Compound, Symmetry, Case, Method, Result
Li5FeNb6, Immm, (100) surface, ML-r2SCAN, r²SCAN adsorption energy of Cl -2.8 eV
Cr2InIr6O18, "P-31m, trigonal", (0001) facet, ML-RPBE, DFT (RPBE) adsorption energy for H* -1.1 eV
MnAu8, "I4/mmm, tetragonal", (101) facet, ML-RPBE, DFT (RPBE) adsorption energy for H* 0.3 eV
Ba3ThB24, "Im-3m, cubic", (100) facet, an ML model of the study of adsorption in HSE06 (starting from r²SCAN+rVV10's structures), HSE06-calculated hydrogen adsorption energy ΔE_H -1.2 eV
RuRh3, P4/mmm, (001) surface, ML-RPBE, DFT (RPBE) adsorption energy for C* 1.3 eV
Ta3PdCu, "I4mm, tetragonal", (101) facet, an ML model of the study of adsorption in HSE06 (starting from r²SCAN's structures), HSE06 adsorption energy of H2O -0.8 eV
PdErGa4, "Cmmm, orthorhombic", (100) facet, ML-r2SCAN, r²SCAN adsorption energy of H -0.3 eV
CaPdCuZn, "R3m, rhombohedral", (0001) facet, ML-RPBE, DFT (RPBE) adsorption energy for O* -1.4 eV
WNi2Si3, Pmc21, (010) surface, ML-RPBE, DFT (RPBE) adsorption energy for H* -0.4 eV
Ta11Sb8, "Pnma, orthorhombic", (100) facet, ML-r2SCAN, r²SCAN adsorption energy of H -1.1 eV
MnV2Ag4, "I4/mmm, tetragonal", (101) facet, ML-r2SCAN, r²SCAN adsorption energy of N -1.2 eV
WSi, "P4/nmm, tetragonal", (110) facet, ML-r2SCAN, r²SCAN adsorption energy of H -0.5 eV